Machine-learning estimates for real and hypothetical materials (not first-principles results):

At the ML-r2SCAN level, orthorhombic YAgS₂ (space group P2₁2₁2₁) (temperature: 300 K) shows a κ-weighted median phonon relaxation time of 8.6 ps. According to ML-r²SCAN+U, monoclinic Ba₂InV₂O₈(OH) (space group P2₁/m) (temperature: 300 K) has a κL of 1.26 W m⁻¹ K⁻¹. At the ML-r2SCAN level, monoclinic strontium pyroniobate (space group C2/m) shows an integrated IR intensity (strongest peak) of 2874 km/mol. According to ML-r²SCAN+rVV10, I41/amd Sn(100) on Cmcm SrSn(010) has a V_CPD of 2.01 eV.